Estimates for ideal, clean interfaces

Compound & Method & Remark & Separation work [J m⁻²] \\
\hline
hexagonal technetium(0001)/cubic niobium monoxide (100) interface & ML-predicted r2SCAN+rVV10 & - & 4.46 \\
cubic calcium fluoride (111)/tetragonal tin monoxide (001) interface & ML-predicted r2SCAN+rVV10 & - & 0.2 \\
rhombohedral diyttrium carbide (0001)/rhombohedral PtCoO₂(0001) interface & ML-predicted r2SCAN+rVV10 & - & 5.91 \\
Pm-3m Ni3Ge(111) on P4/nmm Ta2Se(001) & ML-predicted r2SCAN+rVV10 & - & 0.89 \\
cubic Ti₃AlN(100)/tetragonal Ba₂ZrS₄(001) interface & ML-predicted r2SCAN+rVV10 & this method failed a lab check: work of separation & 1.33 \\
tetragonal Gd₂BiO₂(001)/tetragonal protactinium(110) interface & ML-predicted r2SCAN+rVV10 & - & 3.09 \\
hexagonal LaZn₅(0001)/tetragonal cadmium diarsenide (100) interface & ML-predicted r2SCAN+rVV10 & this method failed a lab check: work of separation & 1.48 \\
hexagonal erbium(0001)/hexagonal ThNi₂(101̄1) interface & ML-predicted r2SCAN+rVV10 & - & 2.95 \\
cubic copper(110)/rhombohedral yttrium oxyfluoride (0001) interface & ML-predicted r2SCAN+rVV10 & this method failed a lab check: work of separation & 0.53 \\
trigonal nickel ditelluride (0001)/trigonal titanium ditelluride (0001) interface & ML-predicted r2SCAN+rVV10 & - & 0.42 \\
tetragonal dimolybdenum boride (211)/tetragonal tin(110) interface & ML-predicted r2SCAN+rVV10 & - & 2.68 \\
cubic PaAs(100)/cubic AuZn(110) interface & ML-predicted r2SCAN+rVV10 & - & 1.72 \\
tetragonal zinc tin arsenide (110)/cubic cadmium telluride (110) interface & ML-predicted r2SCAN+rVV10 & - & 0.44 \\
P63/mcm Ti5Si3(0001) on P63/mmc Tb(10-11) & ML-predicted r2SCAN+rVV10 & - & 2.88 \\
cubic hafnium carbide (100)/orthorhombic rhodium(III) oxide (100) interface & ML-predicted r2SCAN+rVV10 & this method failed a lab check: work of separation & 2.53 \\
Im-3m Na(110) on Cmc21 Si2N2O(110) & ML-predicted r2SCAN+rVV10 & this method failed a lab check: work of separation & 1.52 \\
cubic ScPt(110)/tetragonal Nb₃Si₂(100) interface & ML-predicted r2SCAN+rVV10 & - & 3.01 \\
hexagonal chromium aluminum carbide (0001)/cubic VTc(110) interface & ML-predicted r2SCAN+rVV10 & - & 5.98 \\
rhombohedral PdCoO₂(011̄2)/tetragonal lanthanum copper oxyselenide (102) interface & ML-predicted r2SCAN+rVV10 & this method failed a lab check: work of separation & 1.14 \\
P-3m1 Zr5Te6(10-10) on P63/mmc NiAs(10-11) & ML-predicted r2SCAN+rVV10 & - & 1.57 \\
cubic LaMg₃(100)/cubic cesium(100) interface & ML-predicted r2SCAN+rVV10 & - & 0.46 \\
cubic CoGa(111)/monoclinic niobium triselenide (001) interface & ML-predicted r2SCAN+rVV10 & - & 1.9 \\
Cmcm YSi(010) on Cmcm YGe3(001) & ML-predicted r2SCAN+rVV10 & - & 1.83 \\
trigonal Sb₂Te(0001)/tetragonal dimolybdenum nitride (101) interface & ML-predicted r2SCAN+rVV10 & - & 2.78 \\